# Neural-network predictions for known or invented materials

BiTiTeSe [P-1] by ML-r2SCAN+rVV10 → visible transmittance T_vis at a film thickness of 10 nm 29.9 %
GaPt7Ge2 [I4/mmm] by ML-DFT-r2SCAN → visible transmittance T_vis at a film thickness of 10 nm 18.4 %
PdNi6Nb6TiTa2 [P1] by ML-DFT-r2SCAN → visible transmittance T_vis at a film thickness of 10 nm 17.4 %
RuEr3Ca [Pmmm] by ML-DFT-r2SCAN → visible transmittance T_vis at a film thickness of 10 nm 30.7 %
Pt3Ir2Fe12Zr2 [Cmmm] by ML-DFT-r2SCAN → visible transmittance T_vis at a film thickness of 10 nm 19.6 %
In8Ag4Pb [I4/mmm] by ML-DFT-r2SCAN → visible transmittance T_vis at a film thickness of 10 nm 15.4 %
SrGe3Ag4 [P4/mmm] by ML-DFT-r2SCAN → visible transmittance T_vis at a film thickness of 10 nm 46.6 %
ordered HfGe0.5Si0.5 [P2_1/m] by ML-DFT-r2SCAN → visible transmittance T_vis at a film thickness of 10 nm 26.1 %